Estimated by a model fitted to DFT

| formula | space group | case | functional | result |
|---|---|---|---|---|
| SiC | P63mc | chlorine migration by the vacancy mechanism, 4H, on C's site, paired with a vacancy of C, charge -1 | ML-r2SCAN | migration barrier 3.97 eV |
| GeO2 | P42/mnm | Al migration by the interstitial mechanism, rutile, charge +1 | ML-predicted r2SCAN | rate-limiting migration barrier 1.56 eV |
| wurtzite AlN | - | C_i in charge state 0 | ML-r2SCAN | migration barrier 1.79 eV |
| rutile SnO2 | - | Pt(i)^+1 | estimated r2SCAN | rate-limiting migration barrier 0.64 eV |
| diamond | - | Ni(i) in charge state +2 | ML-HSE06 | migration barrier 1.14 eV |
| WS2 | P63/mmc | diffusing Ga interstitials carrying total charge +3, bulk 2H | ML-r2SCAN | migration barrier 1.04 eV |
| ZnS | - | Zr_Zn-V_Zn pair with charge 0, zinc-blende | estimated r2SCAN | diffusion barrier 1.6 eV |
| LaAlO3 | R-3c | interstitial Pd atoms [+3], rhombohedral | ML-r2SCAN | migration barrier 2.33 eV |
| CaF2 | - | +2 state of Ba_int, fluorite-type | ML-predicted r2SCAN | migration barrier 2.67 eV |
| GaN | - | -5 state of Li substituting Ga and migrating via a Ga vacancy, wurtzite | estimated r2SCAN | activation energy for migration 1.89 eV |
| GaAs | - | Fe_Ga with a neighbouring V_Ga [-1], zinc-blende | surrogate HSE06 | hopping barrier for long-range diffusion 2.19 eV |
| Ge | Fd-3m | vacancy-mediated Mo diffusion, diamond-cubic, on Ge's site, paired with a vacancy of Ge, charge -1 | estimated HSE06 | migration barrier 1.46 eV |
| cuprite Cu2O | - | Al(i)(+3) | surrogate r2SCAN | migration barrier 0.77 eV |
| BAs | F-43m | vacancy-mediated Na_B (V_B partner) in the +1 charge state, zinc-blende | ML-predicted HSE06 | kinetic barrier to long-range diffusion 3.71 eV |
| ZnO | - | interstitial B atoms with charge -1, wurtzite | ML-r2SCAN | migration energy 1.3 eV |
| ZnTe | F-43m | N migration by the interstitial mechanism, zinc-blende, charge +1 | ML-estimated r2SCAN | energy barrier for diffusion (excluding formation) 0.81 eV |
| TiN | Fm-3m | vacancy-mediated K_Ti (V_Ti partner), rock-salt | ML-predicted r2SCAN | migration barrier 3.71 eV |
| YOF | R-3m | migration of interstitial Cr, rhombohedral, charge +2 | surrogate r2SCAN | migration barrier 2.05 eV |
| CdTe | - | diffusing Zr interstitials, q = +2, zinc-blende | ML-predicted r2SCAN | activation energy for migration 1.05 eV |
| Sc2O3 | Ia-3 | arsenic migration by the interstitial mechanism, bixbyite, charge -1 | estimated HSE06 | hopping barrier for long-range diffusion 1.21 eV |
| Si3N4 | P63/m | interstitial Zn carrying total charge 0, β-phase | surrogate r2SCAN | migration enthalpy 0.13 eV |
| hexagonal La2O3 | - | +2 state of Zr interstitial | surrogate r2SCAN | migration energy 1.77 eV |
| Y2O3 | - | diffusing N interstitials with charge -1, bixbyite | surrogate HSE06 | rate-limiting migration barrier 1.68 eV |
| ZrSiO4 | - | mobile interstitial Pd, q = +2, zircon-type | estimated r2SCAN | migration enthalpy 0.78 eV |